Surrogate-model predictions

4H-silicon carbide, Y_C–Al_Si by surrogate DFT-HSE06 (remark: shallow levels aren't counted) → charge-state transition level (0/−1) under the CBM 1.15 eV
monoclinic HfO2 in P21/c, Ca on Hf's site next to Ca on Hf's site by estimated DFT-HSE06 → Eb (> 0 is attractive) for (Ca_Hf-Ca_Hf)′′′′ from Ca_Hf′′ + Ca_Hf′′ -0.78 eV
corundum (aluminum oxide), Te_O–Be_Al by ML-predicted DFT-HSE06 (remark: shallow levels aren't counted) → charge-state transition level (+5/+3) referenced to the VBM 0.33 eV